Output of a DFT surrogate for possibly hypothetical materials (not calculations).

Formula & Space group & Case & Theory & Remark & Result \\
\hline
V3Ag8 & Cmmm & (081) surface & ML-r²SCAN & - & surface energy γ 1.20 J m⁻² \\
V3Sb on 3C-SiC(110) & - & - & ML-r2SCAN with HSE06 band edges & this method failed a lab check & E$_c$ − E$_F$ at the interface 0.34 eV \\
TlDyCl4 & C2/c & - & ML-r2SCAN+rVV10 & - & heat of formation -2.23 eV atom⁻¹ \\
Sn(100) contact to 1L-MoSi$_2$N$_4$ & - & - & ML-r2SCAN+rVV10 & - & unrelaxed work of separation W$_{sep}$ 0.32 J m⁻² \\
tetragonal SiAg$_{12}$Sn$_3$Te$_3$S$_{12}$ & P4mm, no. 99 & - & ML-HSE06 & - & ε$_{inf}$ 7.21 \\
Pt3Sn(111) on NiSi2(110) (fluorite structure) & - & - & ML-r2SCAN+rVV10 & this method failed a lab check & work of separation 2.96 J m⁻² \\
Al3Ca4ErO10 & Cm, monoclinic & - & ML-HSE06 & - & ε$_{inf}$ 3.12 \\
melt-quenched amorphous Al$_2$O$_3$-SiO$_2$-MgO-Sc$_2$O$_3$ (27 mol% Al$_2$O$_3$, 13.2 mol% MgO and 4.6 mol% Sc$_2$O$_3$, balance SiO$_2$) & - & - & ML-r²SCAN & a learned potential made the glass & energy of formation -3.05 eV atom⁻¹ \\
monoclinic AgHfVO$_5$ & C2/c, no. 15 & (110) surface plane, from the bulk band edges & ML-HSE06 & - & IP 7.90 eV \\
triclinic La$_7$Gd$_9$Si$_8$O$_{40}$ & P1, no. 1 & (11$\bar{1}$) surface plane & ML-r²SCAN & - & IP 5.90 eV \\
bilayer PtCo$_2$Se$_4$ & - & - & ML-r2SCAN+rVV10 & this method failed a lab check & work of separation 0.560 J m⁻² \\
hexagonal CaGaAl & P$\bar{6}$2m, no. 189 & - & ML-PBEsol & - & heat of formation -0.44 eV atom⁻¹ \\